These calculated values have been blurred a little, so none is exact

Within approximate HSE06, the Au_Si-H_i complex in diamond cubic Si (Fd-3m) is found to have a E(+1/0) − E_VBM of 0.4 eV.